1. hexagonal SrRh3Zn2 (P6/mmm), (11-21) face: ML-DFT (r2SCAN) E_ads(H) from r2SCAN -0.9 eV